Machine-learning estimates, not calculations

Formula; Symmetry; System; Method; Remark; Result
zinc-blende GaAs; F-43m; As on Ga's site next to W on Ga's site; ML-HSE06 hybrid DFT; -; pairing energy (As_Ga^0 + W_Ga^+ -> (As_Ga–W_Ga)^+, energy released on pairing) 0.37 eV
zinc-blende GaSb; F-43m; F on Sb's site next to Sb on Ga's site; ML-estimated HSE06 hybrid DFT; shallow levels aren't counted; (+/0) defect level below the bottom of the conduction band 0.6 eV